Estimates, from a fitted model

Columns: ML-estimated band-gap energy [eV]; ML-estimated bulk modulus [gigapascals]; ML-estimated Debye temperature Θ_D [K]; ML-estimated thermal conductivity k [W m⁻¹ K⁻¹]
K4(HfS5)3: 2.56 28.8 230 1.72
TlAgZrS3 (Cmcm, no. 63): 1.47 43.4 198 0.65
P0.53GaAs0.47: 2.01 81 388 21.7
Bi0.4La0.6VO4 (I41/amd, no. 141): 2.68 106 330 2.15
Al0.04Ga0.96AgS2: 2.71 66 255 1.10
KZrAgSe3: 1.22 35.1 187 0.69
FeGa2.01Al0.99: 0.32 102 435 5.4
GeP2S6: 2.78 14.3 204 2.84
CrSeBr: 1.33 19.3 213 3.70
Ga9Sn6Sb3As10: 0.60 62 269 3.68
Cd0.96Hg0.04S: 2.27 60 212 6.4
GdV2SbO8: 2.12 110 405 2.89
Ga0.68In1.32Se3: 2.04 35.9 202 1.07
EuHSe (C2/m, no. 12): 1.96 41.6 234 2.62
Cd12Ge17B7.9Bi0.1O58 (P-4, no. 81): 4.31 127 437 2.70
Rb3In0.01B0.99P2: 2.19 17.1 164 1.19